Machine-learning estimates, not calculations

Q: What does ML-estimated r2SCAN+rVV10 give for a nickel monosilicide (001)/molybdenum disilicide (001) stack?
A: The work of separation W$_{sep}$ is 2.91 J/m².

Q: What does ML-estimated r2SCAN+rVV10 give for a terbium arsenide (100)/titanium trialuminide (112) stack?
A: The work of separation W$_{sep}$ is 1.58 J/m².

Q: What does ML-estimated r2SCAN+rVV10 give for Pm-3m HoHg(100) on P4/mbm RbAlF4(100) (remark: this method failed a lab check: work of separation)?
A: The work of separation W$_{sep}$ is 0.99 J/m².

Q: What does ML-estimated r2SCAN+rVV10 give for Y(0001) on NiGe(111) (MnP structure) (remark: this method has passed no lab check, and failed one on pairs that react)?
A: The work of separation W$_{sep}$ is 3.14 J/m².

Task: estimate the ML-estimated r2SCAN+rVV10 result for a lithium selenide (110)/cesium chloride (110) stack.
Answer: work of separation W$_{sep}$ 0.43 J/m²

Task: estimate the ML-estimated r2SCAN+rVV10 result for a Mo$_3$Ga(110)/Fe$_3$Al$_2$Si$_4$(010) stack.
Answer: work of separation W$_{sep}$ 4.73 J/m²

Q: What does ML-estimated r2SCAN+rVV10 give for a copper(110)/scandium antimonide (100) stack?
A: The work of separation W$_{sep}$ is 1.85 J/m².

Q: What does ML-estimated r2SCAN+rVV10 give for a LaPb$_3$(100)/IrGe(001) stack?
A: The work of separation W$_{sep}$ is 2.12 J/m².

Q: What does ML-estimated r2SCAN+rVV10 give for a CoGa$_3$(111)/cubic carbon(111) stack (remark: this method failed a lab check: work of separation)?
A: The work of separation W$_{sep}$ is 3.72 J/m².

Task: estimate the ML-estimated r2SCAN+rVV10 result for P63/mmc Hf(10-11) on Pnma MoGe2(001).
Answer: work of separation W$_{sep}$ 4.25 J/m²

Q: What does ML-estimated r2SCAN+rVV10 give for P4/mmm FePt(100) on F-43m ZnS(100) (remark: this method failed a lab check: work of separation)?
A: The work of separation W$_{sep}$ is 1.5 J/m².

Q: What does ML-estimated r2SCAN+rVV10 give for a HoTl(110)/Pt$_3$Si(11$\bar{1}$) stack?
A: The work of separation W$_{sep}$ is 3.4 J/m².